Estimated by a model fitted to DFT

surrogate HSE run on monoclinic HfO2, (N_{O}–As_{O}) defect complex (remark: shallow levels aren't counted) finished: transition level ε(8+/6+) measured from the VBM = 0.39 eV